At the ML-r2SCAN+rVV10 level, AgHg2InTe4 (space group I-42m) shows a direction-averaged phonon thermal conductivity of the isotopically pure crystal at room temperature from the Boltzmann transport equation with r2SCAN of 0.61 W/m-K.

According to ML-r2SCAN+rVV10, Ca3AlP3 (space group P21/c) (T = 300 K) has an isotopically pure κ_ph of 2.19 W/m-K.

At the ML-r²SCAN level, CsNb3O8 (space group P21/c) shows a direction-averaged phonon thermal conductivity of the isotopically pure crystal at room temperature from the Boltzmann transport equation with r2SCAN of 1.57 W/m-K.

At the ML-r2SCAN+rVV10 level, KTmZrSe4 (space group P-1) shows a direction-averaged phonon thermal conductivity of the isotopically pure crystal at room temperature from the Boltzmann transport equation with r2SCAN of 1.65 W/m-K.